These calculated values have been blurred a little, so none is exact

According to approximate HSE06, Zn at a Ga site beside Ge on the Ga site in wurtzite GaN [P63mc] has a binding energy (positive if they attract) (Fermi level at mid-gap) of 0.47 eV.
At the approximate HSE06 level, an As atom occupying a Si site next to N on the C site in 4H-SiC shows a binding energy (positive if they attract) (As_Si(+1) + N_C(+1) + e⁻ → As_Si–N_C(+1)) of 0.33 eV.
At the approximate HSE06 level, a carbon atom occupying an aluminum site next to an oxygen interstitial in α-Al2O3 shows a neutral complex dissociation energy of 2.65 eV.
At the approximate HSE06 level, the nearest-neighbour pair of the Si-on-As substitution and Cu at a site normally held by Ga in zinc-blende GaAs (remark: Cu_Ga–Si_As can rearrange into a lower defect) shows a charge-neutral pair binding energy of 0.74 eV.
At the approximate HSE06 level, Al on Ga's site next to N on O's site in β-Ga2O3 [C2/m] shows a reaction energy gain for Al_Ga(0) + N_O(+1) → Al_Ga–N_O(+1) of -0.6 eV.
According to approximate HSE06, nitrogen on the silicon site next to the silicon vacancy in silicon has a binding energy (Fermi level at mid-gap) of 2.31 eV.
According to approximate HSE06, O on Se's site next to P on Se's site in bulk 2H-WSe2 has a binding energy for all-neutral constituents of -0.59 eV.
According to approximate HSE06, a single Zr atom replacing In adjacent to substitutional Zr on the In site in bixbyite In2O3 has a binding energy of the complex formed via Zr_In(+1) + Zr_In(+1) → Zr_In–Zr_In(+2) of -0.33 eV.
According to approximate HSE06, the Be_Ga-V_In pair in CuAu-type InGaAs2 (an ordered alloy) (remark: Be_Ga–v_In can rearrange into a lower defect; v_In can rearrange into a lower defect) has a reaction energy gain for Be_Ga(-1) + v_In(-1) → Be_Ga–v_In(-2) of 0.06 eV.
At the approximate HSE06 level, an Al_Zn substitution paired with Cl replacing a S atom in zinc-blende ZnS (remark: the host may rearrange around Al_Zn–Cl_S(0)) shows a binding energy (positive if they attract) (between neutral defects) of 0.86 eV.
According to approximate HSE06, a nearest-neighbor pair of a vacant oxygen site and fluorine at an oxygen site in hexagonal La2O3 (remark: a level of F_O(0) may be missing) has a binding energy, neutral complex from neutral partners of 0.23 eV.
At the approximate HSE06 level, substitutional Hf on the Al site adjacent to a single Ge atom replacing Al in wurtzite AlN shows a pair binding energy at total charge 0 of 0.99 eV.